Surrogate-model predictions

According to estimated r²SCAN+rVV10, the tetragonal Cr5B3 (001)/3C-Ag (100) interface has a work of interfacial separation of 3.03 J m⁻².
According to estimated r²SCAN+rVV10, the 413 MAX phase AlTi4N3 (0001)/monoclinic MnPS3 (001) interface (remark: this method failed a lab check: work of separation) has a work of interfacial separation of 3.3 J m⁻².